Values estimated by a neural network (not first-principles results):

compound	space group	theory	result
Al4Cr4LaMo4Y3	P2	ML-DFT-r2SCAN	reflectance (dip in reflectance) 51.5 %
Al3Co6Ga11La2Zn	P-3m1	ML-DFT-r2SCAN	reflectance (633 nm) 51.5 %